A fitted model's guesses for known or invented materials

LaPd₄ (space group I4/mmm); ML-r²SCAN; RMS Fermi velocity 5.5 ×10⁵ m/s
Hf4ZrCu (space group P4/mmm); ML-r²SCAN; RMS Fermi velocity 3.2 ×10⁵ m/s
AgGa₃Pt₂Y₂ (space group Cm); ML-r²SCAN; RMS Fermi velocity 5.1 ×10⁵ m/s
ordered Ta₂Co₅Si₀.₅Ge₀.₅ (space group P3̄m1); ML-r²SCAN; RMS Fermi velocity 1.5 ×10⁵ m/s
Rb2Cu5S5 (space group Cmcm); ML-r²SCAN+rVV10; RMS Fermi velocity 2.9 ×10⁵ m/s
CdSe₃Y₄ (space group Pm3̄m); ML-r²SCAN; RMS Fermi velocity 5.0 ×10⁵ m/s
Mo₉Sc₂Y (space group R3̄m); ML-r²SCAN; RMS Fermi velocity 4.1 ×10⁵ m/s
AsCTiZr₂ (space group P4/mmm); ML-r²SCAN; RMS Fermi velocity 3.8 ×10⁵ m/s
AgCoY (space group P6̄m2); ML-r²SCAN; RMS Fermi velocity 3.5 ×10⁵ m/s
Sc2Ni3 (space group Cmce); ML-r²SCAN; RMS Fermi velocity 2.6 ×10⁵ m/s
BiPd₃Sb (space group C2/m); ML-r²SCAN; RMS Fermi velocity 6.3 ×10⁵ m/s
Ga₆O₃Pu₃Te₄ (space group C2/m); ML-r²SCAN+rVV10; RMS Fermi velocity 1.3 ×10⁵ m/s
InIr₄Ti₃ (space group P4/mmm); ML-r²SCAN; RMS Fermi velocity 4.0 ×10⁵ m/s
BaZn3Ge2 (space group C2/m); ML-r²SCAN; RMS Fermi velocity 5.5 ×10⁵ m/s
Ca₃MnNi₄Sb₄ (space group P6̄m2); ML-r²SCAN; RMS Fermi velocity 3.8 ×10⁵ m/s
AuNi₂Pd₂ (space group Pbca); ML-r²SCAN; RMS Fermi velocity 3.7 ×10⁵ m/s
Al₃N₃Ta₂V₄ (space group C2/c); ML-r²SCAN; RMS Fermi velocity 2.5 ×10⁵ m/s
Pd₂Zn₃Zr₂ (space group C2/m); ML-r²SCAN; RMS Fermi velocity 4.2 ×10⁵ m/s
BaInCu4Si4 (space group P4/mmm); ML-r²SCAN; RMS Fermi velocity 7.6 ×10⁵ m/s
ordered Ta₀.₅Nb₀.₅WSe (space group Pm); ML-r²SCAN; RMS Fermi velocity 4.3 ×10⁵ m/s
La₄Rh (space group Cmce); ML-r²SCAN+rVV10; RMS Fermi velocity 2.5 ×10⁵ m/s
Bi₃Rh₁₂Zn (space group P4/mmm); ML-r²SCAN; RMS Fermi velocity 3.2 ×10⁵ m/s
Ti4NiGe6 (space group Cmmm); ML-r²SCAN; RMS Fermi velocity 2.9 ×10⁵ m/s
Au₃Zn₅ (space group P2₁2₁2); ML-r²SCAN; RMS Fermi velocity 10 ×10⁵ m/s
Ti5Mo2Pt2 (space group Cmce); ML-r²SCAN; RMS Fermi velocity 2.4 ×10⁵ m/s
Ba2Pd6ZnGa (space group C2/m); ML-r²SCAN; RMS Fermi velocity 5.6 ×10⁵ m/s
Al₂Si₃ (space group P3̄m1); ML-r²SCAN; RMS Fermi velocity 9 ×10⁵ m/s
Si₂TeZr₅ (space group I4/mcm); ML-r²SCAN; RMS Fermi velocity 2.7 ×10⁵ m/s
Ga₂Rh₃Zn (space group P4/mmm); ML-r²SCAN; RMS Fermi velocity 8 ×10⁵ m/s
GaNi₂Zr (space group Pmmn); ML-r²SCAN; RMS Fermi velocity 3.2 ×10⁵ m/s
HfHgNiTe₃ (space group P2₁/m); ML-r²SCAN; RMS Fermi velocity 3.0 ×10⁵ m/s
Ba₂Hf₃LaO₉ (space group Cmmm); ML-r²SCAN+U; RMS Fermi velocity 4.9 ×10⁵ m/s